Machine-learning estimates, not calculations

P42/nmc HfO2(100) on I-42m Cu2WS4(001)
functional: estimated r²SCAN+rVV10
work per unit area to separate the interface into two free surfaces: 0.4 J m-2

AlP (111)B [F-43m] covered by Sb (0001) [R-3m]
functional: estimated r²SCAN+rVV10
remark: this method failed a lab check: work of separation
work per unit area to separate the interface into two free surfaces: 0.34 J m-2

Tm (0001) [P63/mmc] covered by Sb (0001) [R-3m]
functional: estimated r²SCAN+rVV10
work per unit area to separate the interface into two free surfaces: 1.77 J m-2

IrGe (101) [Pnma] covered by MoGe2 (100) [Pnma]
functional: estimated r²SCAN+rVV10
work per unit area to separate the interface into two free surfaces: 4 J m-2

Pd (111) [Fm-3m] covered by Zr5Te6 (11-20) [P-3m1]
functional: estimated r²SCAN+rVV10
work per unit area to separate the interface into two free surfaces: 3.17 J m-2

GeO2 (10-11) [P3121] covered by NiGe (001) [Pnma]
functional: estimated r²SCAN+rVV10
remark: this method failed a lab check: work of separation
work per unit area to separate the interface into two free surfaces: 1.54 J m-2

Fm-3m TaC(100) on Pm-3m LaPd3(100)
functional: estimated r²SCAN+rVV10
work per unit area to separate the interface into two free surfaces: 2.63 J m-2

CaP (10-10) [P-62m] covered by Sr2ZnN2 (001) [I4/mmm]
functional: estimated r²SCAN+rVV10
work per unit area to separate the interface into two free surfaces: 0.84 J m-2

KBr (100) [Fm-3m] covered by NbGa3 (101) [I4/mmm]
functional: estimated r²SCAN+rVV10
remark: this method failed a lab check: work of separation
work per unit area to separate the interface into two free surfaces: 0.37 J m-2

BaTiO3 (100) [Amm2] covered by ZnIn2Se4 (001) [I-4]
functional: estimated r²SCAN+rVV10
work per unit area to separate the interface into two free surfaces: 1.08 J m-2

Hf (0001) [P63/mmc] covered by Nb3Ge (111) [Pm-3n]
functional: estimated r²SCAN+rVV10
work per unit area to separate the interface into two free surfaces: 3.73 J m-2

P-3m1 Er2O2Se(01-11) on Fd-3m Si(100)
functional: estimated r²SCAN+rVV10
work per unit area to separate the interface into two free surfaces: 1.44 J m-2

NbO (100) [Pm-3m] covered by WC (10-11) [P-6m2]
functional: estimated r²SCAN+rVV10
work per unit area to separate the interface into two free surfaces: 4.4 J m-2

K2Pt (111) [Fm-3m] covered by PtIn2 (111) [Fm-3m]
functional: estimated r²SCAN+rVV10
remark: this method failed a lab check: work of separation
work per unit area to separate the interface into two free surfaces: 0.85 J m-2

NbGa3 (001) [I4/mmm] covered by NiSi2 (111) [Fm-3m]
functional: estimated r²SCAN+rVV10
work per unit area to separate the interface into two free surfaces: 2.48 J m-2

La2Zr2O7 (110) [Fd-3m] covered by LaTaO4 (100) [P21/c]
functional: estimated r²SCAN+rVV10
work per unit area to separate the interface into two free surfaces: 1.32 J m-2

HfTe2 (0001) [P-3m1] covered by TiTc (110) [Pm-3m]
functional: estimated r²SCAN+rVV10
work per unit area to separate the interface into two free surfaces: 1.42 J m-2

Sr (10-10) [P63/mmc] covered by YGe3 (021) [Cmcm]
functional: estimated r²SCAN+rVV10
work per unit area to separate the interface into two free surfaces: 1.85 J m-2

Pnma Co2Si(100) on P63/mmc Be(10-10)
functional: estimated r²SCAN+rVV10
work per unit area to separate the interface into two free surfaces: 5.1 J m-2

KH (100) [Fm-3m] covered by RuAl (100) [Pm-3m]
functional: estimated r²SCAN+rVV10
remark: this method failed a lab check: work of separation
work per unit area to separate the interface into two free surfaces: 1.54 J m-2

InGaO3 (0001) [P63/mmc] covered by NiTe2 (0001) [P-3m1]
functional: estimated r²SCAN+rVV10
remark: this method failed a lab check: work of separation
work per unit area to separate the interface into two free surfaces: 0.33 J m-2

Zn (0001) [P63/mmc] covered by Ta4N5 (001) [I4/m]
functional: estimated r²SCAN+rVV10
work per unit area to separate the interface into two free surfaces: 1.31 J m-2

MnF2 (100) [P42/mnm] covered by Ga2O3 (10-11) [R-3c]
functional: estimated r²SCAN+rVV10
work per unit area to separate the interface into two free surfaces: 0.99 J m-2

LaOF (001) [P4/nmm] covered by Rb2PbCl6 (110) [Fm-3m]
functional: estimated r²SCAN+rVV10
work per unit area to separate the interface into two free surfaces: 0.67 J m-2